crystal	space group	method	hydrostatic bulk modulus [GPa]
Ir24MnNi3V4	Fmmm	ML-r2SCAN	321
Ga3Ge2O14Pb3Sb	P321	ML-r2SCAN	104
Sc4ZrAu2	R-3m	ML-r2SCAN	88
CoFe3Nb2	P63/mmc	ML-r2SCAN	179
Nb3O9Tm	P21/m	ML-r2SCAN	125
GdNiSi2	Cmcm	ML-r2SCAN	126
AsCaHfN3O12	R3c	ML-r2SCAN	45
FeGeMn2Rh4	R3m	ML-r2SCAN	204
MoPdZr2	P4/mmm	ML-r2SCAN	152
Ge2NiSi	Fm-3m	ML-r2SCAN	113
DyMo4Tb3	P4/nmm	ML-r2SCAN	80
Se3ThTl2	P21/m	ML-r²SCAN+rVV10	29